* Se [P3121], interstitial H: ML-DD-RSH-CAM (remark: further charges may be stable) (-1/0) charge transition level above the VBM 1.03 eV
* ordered Te1.5Se1.5As2 [P-1, triclinic], point defect Ge_As: ML-DFT-HSE06 (remark: further charges may be stable) (-1/0) charge transition level above the VBM 0.17 eV